# Estimates from a network trained on simulations for possibly hypothetical materials (not calculations)

formula & theory & remark & gate electrode EWF [eV] \\
\hline
BaCd deposited on a-ZrO$_{2}$ & ML-DFT-r2SCAN & a learned potential made the glass; this method failed a lab check & 3.5 \\